triclinic Y₂Li₄K₄CsP₅ in P1 by ML-r2SCAN meta-GGA -> predicted band gap 1.53 eV
orthorhombic Pt₁₂CeB₆ in Cmce by ML-r2SCAN meta-GGA -> predicted band gap 0.00 eV